A fitted model's guesses for possibly hypothetical materials (not first-principles results):

compound	space group	system	functional	remark	electron affinity [eV]
monoclinic KTbGeS4(001) slab	P21	from the bulk band edges	ML-r2SCAN+rVV10	4f levels left out	1.55